# Estimates from a network trained on simulations for materials that may not exist (not calculations)

When the Sc$_{5}$HfP$_{6}$(100) surface [No. 12] is calculated with ML-r2SCAN+rVV10, the work function is 4.04 eV.